Estimates, from a fitted model

For each compound: ML-estimated lattice component of the thermal conductivity [W/(m K)]; ML-estimated formation enthalpy [eV per atom]; ML-estimated Debye θ [K]; ML-estimated average atomic volume [Å³]
Mg0.03Ni0.97CO3 [R-3c] | 10 -1.5 626 9.03
Ca2SnBi2 | 1.0 -0.73 169 30.6
MgTe1.9S0.1 | 2.4 -0.73 229 28.3
SiTeS | 3.3 -0.48 165 29.0
BiTe3As | 0.78 -0.10 167 30.8
Cu0.01Sc2S2.85Se0.15 | 3.3 -2.2 400 21.1
RuPd3 | 9 0.07 352 14.37
ZrNiBi | 4.4 -0.48 258 19.42
RuPdSn6 | 1.3 -0.28 229 22.0
Ba3InP3 | 1.3 -1.1 224 31.4
Ta0.81CoAs0.05Sb0.95 | 3.0 -0.33 335 17.55
Cd0.1302In0.714Pd0.852Au0.3038 | 1.1 -0.51 209 17.57
BaNiCd2P4Mo | 3.1 -0.56 272 20.8
Mg0.16Zn0.84Se [P63mc] | 9 -1.0 266 23.2
Zr3TaSb3Te3S2 | 2.5 -1.0 222 24.4
NbCoGe | 14 -0.50 468 14.12
Mo0.95W0.05O3 | 4.5 -1.9 391 13.10
K2SiS3 | 0.9 -1.3 230 27.0
GeBi3Sb0.85B0.15Se7 | 0.46 -0.32 175 26.8
PrSiP3 | 3.3 -0.9 352 20.9
CrOS2 | 12 -1.0 349 17.04
SnSbTe3 | 0.57 -0.19 165 32.2
BaTmAgS3 | 1.7 -1.9 250 23.8
Ag3P7Pb | 1.4 -0.07 275 20.1